Estimated by a model fitted to DFT

crystal	system	method	remark	(−/0) thermodynamic transition level above the valence band edge [eV]
monoclinic HfO2	Ag–Y complex (Ag_Hf–Y_Hf)	surrogate HSE	shallow levels aren't counted	0.83